Estimated by a model fitted to DFT

With ML-HSE06, we obtain for In on Ga's site next to Mo on Ga's site in β-Ga2O3 (space group C2/m) a complex binding energy (isolated defects minus complex) for In_Ga[0] + Mo_Ga[+] → (In_Ga-Mo_Ga)[+] of -0.01 eV.
Calculations on the phosphorus-beryllium pair (P_Si–Be_Si) in elemental silicon (Si) with surrogate HSE06 yield a complex binding energy (isolated defects minus complex) for neutral pair from neutral constituents of 2.27 eV.
Calculations on Si on O's site next to interstitial Cl in α-Al2O3 (space group R-3c) with ML-predicted HSE06 yield a complex binding energy (isolated defects minus complex) for neutral pair from neutral constituents of 2.07 eV.
With ML-HSE06, we obtain for a vacancy of N next to interstitial O in wurtzite GaN (space group P63mc) a complex binding energy (isolated defects minus complex) for Fermi level at the conduction band minimum of 2.72 eV.
Calculations on the zirconium-fluorine pair (Zr_Zn–F_O) in zinc monoxide (ZnO) with surrogate HSE06 yield a complex binding energy (isolated defects minus complex) for neutral pair from neutral constituents of -0.73 eV.
With ML-HSE06, we obtain for Fe on Al's site next to a vacancy of Al in wurtzite AlN (space group P63mc) a complex binding energy (isolated defects minus complex) for Fe_Al[0] + v_Al[0] → (Fe_Al-v_Al)[0] of 0.27 eV.
Calculations on Ag on Hf's site next to Sc on Hf's site in HfZrO4 (space group Pc) (an ordered alloy) with estimated HSE06 yield a complex binding energy (isolated defects minus complex) for Fermi level at the host's own trapped hole's level of 0.66 eV.
Calculations on Be on Ga's site next to K on Zn's site in InGaZnO4 (space group P2/m) (an ordered alloy) with ML-predicted HSE06 yield a complex binding energy (isolated defects minus complex) for Be_Ga[-] + K_Zn[-] → (Be_Ga-K_Zn)[2-] of 0.01 eV.